Estimates for ideal, clean interfaces

Task: estimate the ML-estimated r2SCAN+rVV10 result for P4/nmm PaAs2(001) on Aem2 Bi2TeO5(100) (remark: this method failed a lab check: work of separation).
Answer: work of separation 1 J/m²

Task: estimate the ML-estimated r2SCAN+rVV10 result for Ir (100) (Fm3̄m) on LaZn (111) (Pm3̄m).
Answer: work of separation 4.25 J/m²

Q: What does ML-estimated r2SCAN+rVV10 give for Cmce Ga(001) on Pm-3m PrHg(110)?
A: The work of separation is 1.92 J/m².

Q: What does ML-estimated r2SCAN+rVV10 give for I4/mcm Nb5Ge3(211) on Im-3m Li(110)?
A: The work of separation is 2.03 J/m².

Q: What does ML-estimated r2SCAN+rVV10 give for I4/mmm K2MgH4(001) on P63/mmc MnTe(10-10)?
A: The work of separation is 0.29 J/m².

Task: estimate the ML-estimated r2SCAN+rVV10 result for TaP (101) (I4₁md) on SrMg (110) (Pm3̄m).
Answer: work of separation 2.57 J/m²

Task: estimate the ML-estimated r2SCAN+rVV10 result for Pm-3m Mg3NF3(100) on Pnma SrHfO3(101).
Answer: work of separation 2.55 J/m²

Task: estimate the ML-estimated r2SCAN+rVV10 result for I4/m Ti5Te4(110) on Fm-3m LiCl(100) (remark: this method failed a lab check: work of separation).
Answer: work of separation 0.4 J/m²

Q: What does ML-estimated r2SCAN+rVV10 give for InAs (110) (F4̄3m) on Ba₂BiSbO₆ (101̄4) (R3̄)?
A: The work of separation is 0.66 J/m².

Task: estimate the ML-estimated r2SCAN+rVV10 result for CuAl (001) (C2/m) on LaSF (001) (P4/nmm) (remark: this method failed a lab check: work of separation).
Answer: work of separation 1.14 J/m²

Task: estimate the ML-estimated r2SCAN+rVV10 result for TiAlN₂ (001) (P4/mmm) [rock salt (100)] on TiAl₃ (001) (I4/mmm).
Answer: work of separation 2.77 J/m²

Task: estimate the ML-estimated r2SCAN+rVV10 result for P212121 As2O5(100) on I4/mmm Ba2PbO4(001).
Answer: work of separation 1.38 J/m²

Q: What does ML-estimated r2SCAN+rVV10 give for Tm (0001) (P6₃/mmc) on TaNi₂ (001) (I4/mmm)?
A: The work of separation is 4.1 J/m².

Q: What does ML-estimated r2SCAN+rVV10 give for SrMg₂N₂ (0001) (P3̄m1) on Tl₂PtCl₆ (111) (Fm3̄m)?
A: The work of separation is 0.92 J/m².

Task: estimate the ML-estimated r2SCAN+rVV10 result for HoRh (110) (Pm3̄m) on CdCl₂ (0001) (R3̄m) (remark: this method failed a lab check: work of separation).
Answer: work of separation 0.69 J/m²

Task: estimate the ML-estimated r2SCAN+rVV10 result for ScS (100) (Fm3̄m) on Nb₅Si₃ (100) (I4/mcm).
Answer: work of separation 1.95 J/m²

Task: estimate the ML-estimated r2SCAN+rVV10 result for NbO (100) (Pm3̄m) on PrMg₂ (110) (Fd3̄m).
Answer: work of separation 2.47 J/m²

Task: estimate the ML-estimated r2SCAN+rVV10 result for NbRu (101) (P4/mmm) on Ag (111) (Fm3̄m).
Answer: work of separation 2.88 J/m²

Task: estimate the ML-estimated r2SCAN+rVV10 result for WSi₂ (101) (I4/mmm) on MgGeAs₂ (100) (I4̄2d) (remark: this method failed a lab check: work of separation).
Answer: work of separation 1.63 J/m²

Task: estimate the ML-estimated r2SCAN+rVV10 result for TiRe (100) (Pm3̄m) on Cu₂ZnSiTe₄ (103) (I4̄2m) (remark: this method failed a lab check: work of separation).
Answer: work of separation 3.05 J/m²

Q: What does ML-estimated r2SCAN+rVV10 give for Ti₅Al₂C₃ (0001) (R3̄m) on TaIr₃ (100) (Pm3̄m)?
A: The work of separation is 6.21 J/m².

Q: What does ML-estimated r2SCAN+rVV10 give for NbAs (103) (I4₁md) on NbRu (111) (P4/mmm)?
A: The work of separation is 3.44 J/m².

Task: estimate the ML-estimated r2SCAN+rVV10 result for Fm-3m CaF2(110) on P-4m2 AlInP2(112) [zincblende (110)].
Answer: work of separation 1.1 J/m²

Task: estimate the ML-estimated r2SCAN+rVV10 result for PdTe (101̄0) (P6₃/mmc) on NbIr (110) (P4/mmm).
Answer: work of separation 2.8 J/m²

Q: What does ML-estimated r2SCAN+rVV10 give for PdHg (110) (P4/mmm) on Na₂Se (110) (Fm3̄m) (remark: this method failed a lab check: work of separation)?
A: The work of separation is 0.68 J/m².

Task: estimate the ML-estimated r2SCAN+rVV10 result for Pm-3m ScPt(110) on P42/mnm MgH2(110) (remark: this method failed a lab check: work of separation).
Answer: work of separation 1.51 J/m²

Task: estimate the ML-estimated r2SCAN+rVV10 result for BaO (100) (Fm3̄m) on Cu₂CdGeTe₄ (001) (I4̄2m).
Answer: work of separation 0.65 J/m²

Task: estimate the ML-estimated r2SCAN+rVV10 result for P-6m2 MoP(0001) on Pm-3n V3Sb(111).
Answer: work of separation 4.9 J/m²

Q: What does ML-estimated r2SCAN+rVV10 give for Im-3m Cr(100) on Fm-3m MgS(100) (remark: this method failed a lab check: work of separation)?
A: The work of separation is 1.07 J/m².

Q: What does ML-estimated r2SCAN+rVV10 give for Sm (0001) (P6₃/mmc) on NiTe₂ (0001) (P3̄m1)?
A: The work of separation is 2.27 J/m².

Q: What does ML-estimated r2SCAN+rVV10 give for the interface between Sb (0001) and TiO₂ (101) (rutile type) (remark: this method failed a lab check: a work of adhesion's change between two substrates)?
A: The work of separation is 0.3 J/m².

Q: What does ML-estimated r2SCAN+rVV10 give for TaGe₂ (101̄0) (P6₂22) on Ag₂O (110) (Pn3̄m) (remark: this method failed a lab check: work of separation)?
A: The work of separation is 3.14 J/m².